Learned estimates of DFT results for materials that may not exist.

Task: estimate the ML-r2SCAN+rVV10 result for P4/nmm NdOBr(001) on Fm-3m PbTe(100) (remark: this method failed a lab check).
Answer: work of separation 0.3 J/m^2

Task: estimate the ML-r2SCAN+rVV10 result for B13C2(01-12) on Ca2SnO4(111) (remark: this method failed a lab check).
Answer: work of separation 2.7 J/m^2

Q: What does ML-r2SCAN+rVV10 give for FePt(001) on LaNbO4(010) (remark: this method failed a lab check)?
A: The work of separation is 1.4 J/m^2.

Task: estimate the ML-r2SCAN+rVV10 result for cubic CdS(110) on cubic TaN(100) (remark: this method failed a lab check).
Answer: work of separation 1.2 J/m^2

Task: estimate the ML-r2SCAN+rVV10 result for Cs2S(100) on Ca2Sn(001) (remark: this method failed a lab check).
Answer: work of separation 0.6 J/m^2

Q: What does ML-r2SCAN+rVV10 give for F-43m ZnSe(100) on P-3m1 CaMg2N2(0001) (remark: this method failed a lab check)?
A: The work of separation is 1.0 J/m^2.

Q: What does ML-r2SCAN+rVV10 give for Zr(10-10) on AlInN2(010) [wurtzite (10-10)] (remark: this method failed a lab check)?
A: The work of separation is 3.9 J/m^2.

Q: What does ML-r2SCAN+rVV10 give for Ba2PbO4(001) on InNbO4(010) (remark: this method failed a lab check)?
A: The work of separation is 1.3 J/m^2.

Q: What does ML-r2SCAN+rVV10 give for InSe(0001) (P63/mmc) on TlCl(110), lattice match 2 (remark: this method failed a lab check)?
A: The work of separation is 0.3 J/m^2.

Q: What does ML-r2SCAN+rVV10 give for Mg(0001) on CdO(100) (remark: this method failed a lab check)?
A: The work of separation is 1.9 J/m^2.

Q: What does ML-r2SCAN+rVV10 give for PbTi3O7(100) on GaSb(110) (remark: this method failed a lab check)?
A: The work of separation is 0.4 J/m^2.

Q: What does ML-r2SCAN+rVV10 give for V8N(110) on NiAl(110) (remark: this method failed a lab check)?
A: The work of separation is 4.1 J/m^2.

Q: What does ML-r2SCAN+rVV10 give for Cm ScAl3N4(010) [wurtzite (11-20)] on P63/mmc K3As(0001) (remark: this method failed a lab check)?
A: The work of separation is 0.5 J/m^2.

Q: What does ML-r2SCAN+rVV10 give for TlF(100) on InP(110) (remark: this method failed a lab check)?
A: The work of separation is 0.3 J/m^2.

Task: estimate the ML-r2SCAN+rVV10 result for R-3m MoB2(10-14) on F-43m GaAs(111)B (remark: this method failed a lab check).
Answer: work of separation 2.0 J/m^2

Task: estimate the ML-r2SCAN+rVV10 result for Fm-3m Ag(111) on P63/mmc MoTe2(0001), fit 2 (remark: this method failed a lab check).
Answer: work of separation 0.8 J/m^2